Calculated results with some random noise added

| crystal | space group | system | method | remark | result |
|---|---|---|---|---|---|
| HfZrO4 | Pc | complex of lanthanum on the hafnium site and a titanium atom occupying a hafnium site, an ordered alloy | approximate HSE06 | - | location of ε(0/-1) above the valence band edge 0.68 eV |
| 4H-SiC | - | substitutional Ti on the Si site adjacent to a single N interstitial | approximate HSE06 | Ti_Si–N_i can rearrange into a lower defect; N_i can rearrange into a lower defect | pair binding energy at total charge 0 1.15 eV |
| monoclinic HfO2 | P21/c | Sc on Hf's site next to Ta on Hf's site | approximate HSE06 | - | binding energy (positive if they attract) (between neutral defects) 4.18 eV |
| monoclinic Ga2O3 | - | Li-on-Ga substitution with Li occupying one Ga site as its nearest neighbour | approximate HSE06 | - | (-1/-3) level measured from the valence band maximum 1.93 eV |
| wurtzite GaN | - | nearest-neighbour configuration of Si on the Ga sublattice and a vacancy on the N sublattice | approximate HSE06 | - | binding energy (positive if they attract) (Si_Ga(+1) + v_N(-1) → Si_Ga–v_N(0)) -0.15 eV |
| In0.5Ga0.5As, with In and Ga in alternate (001) planes (the real alloy is mostly random) | - | extra, interstitial H atom paired with a H atom at an interstitial site | approximate HSE06 | - | neutral binding energy 1.5 eV |
| cubic BN | - | interstitial Mg atom carrying total charge +2 | approximate r2SCAN | - | hopping barrier for long-range diffusion (in all three dimensions) 1.39 eV |
| MoS2 | P63/mmc | H migration by the interstitial mechanism, bulk 2H, charge +1 | approximate r2SCAN | - | energy barrier for diffusion (excluding formation) (within the (0 0 1) plane) 0.18 eV |
| bixbyite In2O3 | - | vacant O site beside Hf at an In site | approximate HSE06 | - | ε(+2/+1) above the valence band maximum 2.04 eV |
| crystalline InGaZnO4, with Ga and Zn ordered in rows | - | nearest-neighbour pair of Si on the Ga sublattice and N at a site normally held by O | approximate HSE06 | - | transition level above valence band (+3/+2) 0.12 eV |
| α-quartz SiO2 | - | nearest-neighbor pair of a H_i interstitial and a B_Si substitution | approximate HSE06 | - | binding energy (Fermi level at mid-gap) 2.46 eV |
| TiO2 | - | diffusing Au interstitials carrying total charge +3, anatase | approximate r2SCAN | - | migration barrier (in all three dimensions) 1.8 eV |
| tetragonal SrTiO3 | - | mobile interstitial Sb in charge state +5 | approximate r2SCAN | - | long-range migration barrier (in all three dimensions) 3.84 eV |
| zircon, ZrSiO4 | - | nitrogen at an oxygen site | approximate HSE06 | - | E(+1/0) − E_VBM 1.11 eV |
| diamond cubic Si | Fd-3m | Au_Si-Ga_Si complex | approximate HSE06 | - | neutral-state association energy 1.24 eV |
| BeO | P63mc | Zr_i in the +4 charge state, wurtzite | approximate r2SCAN | In r2SCAN a form with the displaced host atom further from the guest, or the host further rearranged, lies up to 0.1 eV below the lowest compact form | migration barrier (in all three dimensions) 1.84 eV |
| MgO | Fm-3m | N in place of one O atom | approximate HSE06 | - | ε(0/-1) − E_V 2.45 eV |
| ZrO2 | P21/c | migration of interstitial magnesium, monoclinic, charge +2 | approximate r2SCAN | - | hopping barrier for long-range diffusion (in all three dimensions) 3.04 eV |
| YF3 | Pnma | mobile interstitial P with charge +5, orthorhombic | approximate r2SCAN | 1 of the search's elastic bands or relaxations gave no result, which could hide a lower path | long-range migration barrier (along [0 1 0]) 3.03 eV |
| wurtzite AlN | - | substitutional Zn on the Al site with the Zn-on-Al substitution as its nearest neighbour | approximate HSE06 | - | E_C − ε(+1/0) 5.22 eV |
| α-Al2O3 | - | -1 state of the interstitial As atom | approximate HSE06 | - | migration barrier (in all three dimensions) 0.84 eV |
| bixbyite Sc2O3 | - | Zr at a Sc site beside an Al atom occupying a Sc site | approximate HSE06 | - | binding energy for E_F pinned at the conduction band's bottom -0.27 eV |
| Al | - | W_Al with a neighbouring V_Al, fcc | approximate r2SCAN | - | migration energy (in all three dimensions) 3 eV |
| C | - | diffusing Zr interstitials in the 0 charge state, diamond-cubic | approximate r2SCAN | r2SCAN's barrier changed by +0.37 eV from the smaller supercell to the larger, so it may not be converged in the cell's size | migration barrier (in all three dimensions) 3.04 eV |